Provenance: each value below was estimated by a machine-learned model emulating the named method, and none was calculated or measured. Some random noise has been added.

Result for the B_i defect immediately neighbouring a single Cd atom replacing Sc in Sc2O3 (Ia-3), estimated HSE06 level, binding energy (cost of moving the two defects far apart, all species neutral): 5.36 eV.
For the Pd_Ge substitutional defect paired with vanadium occupying one Ge site at nearest-neighbour distance in quartz-type GeO2, estimated HSE06 gives the defect-pair binding energy (all species neutral, positive for attraction) as about 4.0 eV.
With the estimated HSE06 functional, the neutral binding energy (referenced to the two isolated neutral defects, positive if pairing is favoured) for substitutional Ni on the Ti site immediately neighbouring a vacancy on the Ti sublattice in rutile TiO2 works out to 0.17 eV.
Estimated HSE06 puts the pair binding energy (energy of the isolated neutral defects minus that of the neutral pair) for substitutional vanadium with Ga on the C sublattice as its nearest neighbour in diamond at 3.7 eV.
In the case of a single Na interstitial and the N interstitial in adjacent positions in the In0.5Ga0.5As, with In and Ga in alternate (001) planes (the real alloy is mostly random) lattice, the binding energy (cost of moving the two defects far apart, all species neutral) from estimated HSE06 is 1.40 eV.
Evaluating the defect-pair binding energy (all species neutral, positive for attraction) for the As-on-N substitution in the first coordination shell of Ag at an interstitial site in wurtzite AlN with estimated HSE06 gives 0.8 eV.
Within the estimated HSE06 approximation, the defect-defect binding energy for a single P atom replacing Si immediately neighbouring an empty O lattice site in ZrSiO4 (remark: all defects neutral) takes the value 1.15 eV.
This section concerns ZnS (F-43m) containing substitutional Cl on the S site and a single Hf interstitial as nearest neighbours, whose defect binding energy (pair and separate parts all uncharged, positive means bound) in estimated HSE06 is 0.4 eV.
If estimated HSE06 is used for an added C atom on top of the layer and one C atom adsorbed on the sheet side by side in monolayer WS2, the resulting binding energy (energy released when two neutral defects form a neutral pair) is 0.9 eV.
According to estimated HSE06, the defect-pair binding energy (all species neutral, positive for attraction) for a defect pair in CaF2 with Mn at a site normally held by Ca next to a single Cl atom replacing F equals 1.11 eV.
[estimated HSE06] The neutral-pair binding energy (positive when the pair is more stable than its separate neutral parts) for substitutional Sn on the Hf site and a single C atom replacing Hf in adjacent positions in the HfO2 (Pca21) lattice is 0.6 eV.
In this work, the binding energy (neutral pair relative to its separate neutral parts, positive if bound) for the 1NN complex of a single In atom replacing W with the Cl adatom in monolayer WSe2 at the estimated HSE06 level is 0.77 eV.
